Estimates, from a fitted model

Columns: ML-estimated lattice constant a [Å]; ML-estimated highest phonon frequency [cm⁻¹]; ML-estimated atomic volume [Å³/atom]; ML-estimated bulk modulus K [GPa]
Ba6Zn9Te5O30 (P6322), 6.85 740 14.04 102
tetragonal AgEuSF (P4/nmm), 4.007 280 18.64 67
tetragonal Ir2PrP2 (I4/mmm), 4.555 440 16.77 174
tetragonal BaK2P2O7 (P4_2/mnm), 6.35 1100 15.90 42.4
cubic Ag2GaNd (Fm-3m), 6.84 160 20.4 76
cubic W3Ge0.85P0.15 (Pm-3n), 6.001 340 15.04 300
Ni0.33Cu0.67Co2S4 (Fd-3m), 9.79 410 15.05 117
tetragonal Ga2BeH8 (I4_1cd), 8.44 2500 12.40 9.5
tetragonal Tl4MnBr6 (P4/mnc), 8.94 140 32.0 20.1
Nd2Mg2GeO7 (P-421m), 7.50 750 12.50 140
trigonal CuH2 (P-3m1), 3.313 1800 7.47 58
tetragonal AgGaCo2Se4 (I-42m), 5.625 270 21.6 58
rhombohedral GaTmCaO4 (R-3m), 4.083 710 13.26 130
tetragonal Al4FeEr2Si2 (I4/mmm), 4.260 410 17.64 98
Sr0.9955Ti0.86Zr0.14Bi0.003O3 (Pm-3m), 4.019 670 12.12 166
Mg2Mn3AgSe8 (Fd-3m), 10.74 270 22.7 59
cubic NaCeRb2Br6 (Fm-3m), 10.38 190 36.6 16.4
cubic BaSn0.2Mo0.8F4O0.08 (Fm-3m), 8.05 540 16.67 46.7
rhombohedral La2CuFe0.97Ca0.03O6 (R-3), 5.453 610 11.88 148
trigonal TiBAlO5 (P3_1), 6.87 1200 9.65 167
cubic FeHoAs (F-43m), 5.792 240 18.29 106
cubic Ca4Ag0.8911Cu0.0569Mg (F-43m), 10.79 220 33.8 27.1
trigonal YbEuZn4Bi4 (P-3m1), 4.653 180 27.7 41.8
hexagonal HfTb3Sb5 (P6_3/mcm), 8.75 190 25.6 76